Compound, Space group, Theory, Predicted energy band gap [eV]
tetragonal Ge₂NiSe₄, P4/nmm, ML-r2SCAN+rVV10, 0.00